Estimates, from a fitted model

For each compound: ML-estimated bulk modulus K [GPa]; ML-estimated Debye temperature θ_D [K]; ML-estimated total thermal conductivity [W/(m K)]
KIr2O6, 124 304 6.1
La0.92Ce0.08, 26.4 138 8.2
HfMoAs, 186 359 8.0
Ca5P3O12.3Cl0.82H0.18, 89 523 2.01
TiGaIrRu, 256 427 7.7
Ba0.92Pd4P7Sn5, 89 284 9.0
BaSc2Fe2O7, 144 491 3.99
Nb0.53Co2.47, 205 424 22.2
Ba2Te2O7, 72 310 1.96
CuPH4IO5, 27.7 280 1.59
SrMgS2O8, 59 459 2.46
SmSn4P12, 51 312 4.57
PGe2 (Fd-3m, cubic), 57 352 13.2
KAg3As2Se8Rh2, 49.0 184 0.490
LiEuO2, 106 392 4.83
Tb4Rh6O15, 194 438 5.6
LaOsP, 136 262 7.1
Sm2Hf2O7, 175 459 1.96
In2CoSe4, 36.7 194 2.17
Co3(PbSe)2, 67 199 1.17
Lu2Pt2O7, 224 375 6.1
Co9Se8, 80 298 5.7
Ta0.56W0.44B, 333 540 46.2
YbGeO, 93 297 4.38
Ga2Sr2Te5, 31.1 176 0.74
NdGa3Mn, 86 325 12.9
IrCd3, 104 210 18.9
NaIn(SnO3)2, 149 468 6.6
Nb2Mo5, 236 413 112
Tb2ZnO4 (I-4), 130 382 3.53
ZrScMn, 86 290 5.6
Tb0.94Ta0.06, 42.2 164 5.1